Estimated by a model fitted to DFT

Within surrogate HSE06, an yttrium–strontium defect pair (Y_{Si}–Sr_{Si}) in low quartz (SiO₂) is found to have a pairing energy for n-type limit, EF = Ec (> 0 is attractive) of -1.21 eV.
Within ML-predicted HSE06, a chlorine–platinum defect pair (Clᵢ–Pt_{Si}) in Si (remark: shallow levels aren't counted) is found to have a (0/-) defect level below the bottom of the conduction band of 0.21 eV.
A carbon–scandium defect pair (Cᵢ–Sc_{Y}) in cubic Y₂O₃ [Ia3̄, no. 206] was studied in ML-HSE06, where its pairing energy for (Sc_{Y}–Cᵢ)′ from Sc_{Y}× + Cᵢ′ (> 0 is attractive) equals 0.38 eV.
The chlorine–vacancy pair moving on the arsenic sublattice in GaAs (-1 charge state) was studied in surrogate r²SCAN, where its migration barrier equals 2.76 eV.
An yttrium–copper defect pair (Y_{Ga}–Cu_{Ga}) in GaN was studied in ML-HSE06, where its pairing energy for neutral defects (> 0 is attractive) equals 0.17 eV.
Ga on C's site next to Sn on C's site in 4H-SiC [P63mc] was studied in ML-estimated HSE06, where its pairing energy for (Ga_{C}–Sn_{C})•• from Ga_{C}• + Sn_{C}• (> 0 is attractive) equals 0.71 eV.
Within ML-estimated HSE06, a potassium–beryllium defect pair (K_{Ga}–Be_{Ga}) in beta-Ga₂O₃ is found to have a pairing energy for (Be_{Ga}–K_{Ga})′ from Be_{Ga}′ + K_{Ga}× (> 0 is attractive) of 1.3 eV.
A calcium–calcium defect pair (Ca_{Al}–Ca_{Al}) in theta-Al₂O₃ [C2/m, no. 12] was studied in ML-HSE06 (remark: shallow levels aren't counted), where its (+/0) defect level above the top of the valence band equals 0.54 eV.
Ru migration by the interstitial mechanism in Ge [Fd-3m] (diamond-cubic, charge +3) was studied in estimated r²SCAN, where its migration barrier equals 0.98 eV.
Within surrogate HSE06, a carbon–carbon defect pair (C_{O}–C_{La}) in hexagonal La₂O₃ [P3̄m1, no. 164] is found to have a pairing energy for (C_{La}–C_{O})••• from C_{La}• + C_{O}•• (> 0 is attractive) of 3.33 eV.
Sc on In's site next to Sn on In's site in bixbyite In2O3 [Ia-3] was studied in surrogate HSE06, where its pairing energy for (Sc_{In}–Sn_{In})• from Sc_{In}× + Sn_{In}• (> 0 is attractive) equals 0.03 eV.
Nb migration by the vacancy mechanism in ZrO2 [P42/nmc] (tetragonal, on Zr's site, paired with a vacancy of Zr, charge -3) was studied in ML-estimated HSE06, where its migration barrier equals 3.42 eV.
A zinc–gallium defect pair (Zn_{O}–Ga_{Zn}) in ZnO was studied in ML-estimated HSE06 (remark: shallow levels aren't counted), where its (3+/2+) defect level above the top of the valence band equals 1.19 eV.
Within ML-estimated HSE06, a hafnium–calcium defect pair (Hf_{Ce}–Ca_{Ce}) in ceria (CeO₂) [Fm3̄m, no. 225] is found to have a pairing energy for EF = Ev + Eg/2 (> 0 is attractive) of 0.26 eV.
Within ML-HSE06, Na on Ga's site next to interstitial In in CuAu-I ordered InGaAs2 [P-4m2] (an ordered alloy) is found to have a pairing energy for (Na_{Ga}–Inᵢ)• from Na_{Ga}′′ + Inᵢ••• (> 0 is attractive) of 2.51 eV.
Within ML-estimated HSE06, P on O's site next to a vacancy of O in monoclinic HfO2 [P21/c] (remark: shallow levels aren't counted) is found to have a (5+/3+) defect level above the top of the valence band of 1.82 eV.
Within ML-HSE06, interstitial Cl next to interstitial Sc in cubic Sc2O3 [Ia-3] (remark: shallow levels aren't counted) is found to have a (-/2-) defect level above the top of the valence band of 5.69 eV.
Within surrogate r²SCAN, the arsenic–vacancy pair moving on the nickel sublattice in Ni is found to have a migration barrier of 1.21 eV.
Bi migration by the interstitial mechanism in Cu2O [Pn-3m] (cuprite, charge +5) was studied in estimated r²SCAN, where its migration barrier equals 1.49 eV.
Within ML-estimated HSE06, a tantalum–beryllium defect pair (Ta_{Hf}–Be_{Zr}) in ordered Hf₀.₅Zr₀.₅O₂ [Pc, no. 7] (an ordered alloy) (remark: shallow levels aren't counted) is found to have a (+/0) defect level above the top of the valence band of 1.13 eV.
Vanadium diffusing interstitially in garnet Al₅Y₃O₁₂ [Ia3̄d, no. 230] (+2 charge state) was studied in ML-r²SCAN, where its migration barrier equals 1.2 eV.
Titanium diffusing interstitially in ZnSe (+4 charge state) was studied in ML-estimated r²SCAN, where its migration barrier equals 1.73 eV.
Bromine diffusing interstitially in rhombohedral AlLaO₃ [R3̄c, no. 167] (+3 charge state) was studied in ML-r²SCAN, where its migration barrier equals 1.99 eV.
Within surrogate HSE06, F migration by the vacancy mechanism in GaP [F-43m] (zinc-blende, on P's site, paired with a vacancy of P, charge +3) is found to have a migration barrier of 2.58 eV.
A vacancy–yttrium defect pair (V_{Mo}–Y_{Mo}) in 2H-MoS₂ was studied in ML-estimated HSE06, where its pairing energy for neutral defects (> 0 is attractive) equals 1.59 eV.
Within ML-estimated HSE06, a fluorine–beryllium defect pair (F_{N}–Be_{B}) in c-BN is found to have a pairing energy for EF = Ev + Eg/2 (> 0 is attractive) of 2.45 eV.
Ge on C's site next to Re on C's site in C [Fd-3m] was studied in surrogate HSE06, where its pairing energy for (Ge_{C}–Re_{C})× from Ge_{C}× + Re_{C}× (> 0 is attractive) equals -0.38 eV.
Within ML-predicted HSE06, an oxygen–vacancy defect pair (Oᵢ–V_{Cd}) in CdTe (remark: shallow levels aren't counted) is found to have a (+/0) defect level above the top of the valence band of 0.12 eV.
A vacancy–rhenium defect pair (V_{P}–Re_{In}) in InP was studied in estimated HSE06, where its pairing energy for n-type limit, EF = Ec (> 0 is attractive) equals 0.88 eV.
Within ML-predicted HSE06, Sn on Ga's site next to Ta on Ga's site in InGaZnO4 [P2/m] (an ordered alloy) is found to have a pairing energy for (Sn_{Ga}–Ta_{Ga})••• from Sn_{Ga}• + Ta_{Ga}•• (> 0 is attractive) of -0.59 eV.
Within ML-predicted HSE06, a beryllium–iron defect pair (Beᵢ–Fe_{Ti}) in antiferrodistortive TiSrO₃ (remark: shallow levels aren't counted) is found to have a (+/0) defect level above the top of the valence band of 2.88 eV.